Formula	Space group	System	Method	Remark	Result
amorphous Lu0.9Hf0.1O1.13N0.28 on top of Si	-	-	ML-r2SCAN with hybrid band edges	a learned potential made the glass; this method failed a lab check	CBO (Lu0.9Hf0.1O1.13N0.28 minus Si) 1.40 eV
KZnF3(100)/HgIn(01-12) stack	-	-	ML-r2SCAN+rVV10	this method failed a lab check	work of separation (WoS) 0.71 J m⁻²
Al0.3125Ga0.6875As/Si0.75Ge0.25 interface on a (110) AlAs substrate	-	-	ML-HSE06+SOC	this method failed a lab check	VBO (Al0.3125Ga0.6875As − Si0.75Ge0.25) -0.26 eV
AlZn2AgPtO6	P1	-	ML-DFT-HSE06	-	predicted E_g 2.55 eV
Hf3HgO3	P21/m	(10-2)-oriented surface	ML-DFT-r2SCAN	-	WF 3.72 eV
non-crystalline Si–Al–Ge–O (18.2 at.% Si, 10.5 at.% Al, 6.3 at.% Ge and 64.9 at.% O)	-	-	ML-r2SCAN+rVV10	a learned potential made the glass	E-modulus 71 GPa
ZrH on an AlN(000-1) substrate	-	-	ML-r2SCAN with HSE06 band edges	this method failed a lab check	n-type SBH 2.00 eV
crystalline Zr3TaN4 on amorphous ZrO2 with 4.5 O/nm² between them	-	-	ML-DFT-r2SCAN	a learned potential made the glass	unrelaxed W_ad 5.40 J m⁻²